Rough figures, taken from calculations and perturbed at random.

Based on approximate r²SCAN+rVV10, the work of separation for a SrIn2P2(0001)/PbTe(111) stack is estimated at about 0.18 J m⁻².
With exchange and correlation described by approximate r²SCAN+rVV10, the work of separation for a rhombohedral LaAlO3(01-12)/CaMg2As2(0001) stack is 1.33 J m⁻².
With the approximate r²SCAN+rVV10 functional, the work of separation for a BaAg5(10-10)/PdS2(001) stack (remark: this method failed a lab check: work of separation) works out to 1.0 J m⁻².
Note on a cubic C(111)/HfSiO4(101) stack: work of separation with approximate r²SCAN+rVV10 is 0.04 J m⁻².
Modelling a LaS(100)/GaP(110) stack (remark: this method failed a lab check: work of separation) with approximate r²SCAN+rVV10, one finds that the work of separation is about 1.3 J m⁻².
The approximate r²SCAN+rVV10 prediction for the work of separation of a Ti3Al(20-21)/cubic CdS(110) stack (remark: this method failed a lab check: work of separation) is about 2.14 J m⁻².
For a SnTe(100)/Ba2ZrO4(001) stack, approximate r²SCAN+rVV10 gives the work of separation as 1.16 J m⁻².
Q: What is the approximate r²SCAN+rVV10 work of separation for a Hf3Te2(001)/BaF2(111) stack (remark: this method failed a lab check: work of separation)? A: 0.94 J m⁻².
As for a LaOS(110)/trigonal La2O3(01-11) stack, the work of separation with approximate r²SCAN+rVV10 comes out at 0.72 J m⁻².
For a TaC(100)/β-W(100) stack, the work of separation at the approximate r²SCAN+rVV10 level of theory is 3.72 J m⁻².
For a HoTl(100)/Pb2ZrTiO6(110) [perovskite (100)] stack (remark: this method failed a lab check: work of separation), the work of separation expected from approximate r²SCAN+rVV10 is 3.4 J m⁻².
The work of separation obtained with approximate r²SCAN+rVV10 for Pnna BiTaO4(010) on Pca21 ZrO2(210) is about 1.61 J m⁻².
The short answer is that the approximate r²SCAN+rVV10 work of separation for a rhombohedral LaAlO3(10-14)/CdZnTe2(100) [zincblende (110)] stack is 1.03 J m⁻².
The approximate r²SCAN+rVV10 result for the work of separation of a LiPd(10-10)/PrH2(111) stack is 1.68 J m⁻².
The approximate r²SCAN+rVV10 work of separation for Fm-3m ScS(100) on Pnma TiB(001) is 2.4 J m⁻².
The approximate r²SCAN+rVV10 work of separation for a Pt(110)/AlAs(110) stack (remark: this method failed a lab check: work of separation) is about 3.6 J m⁻².
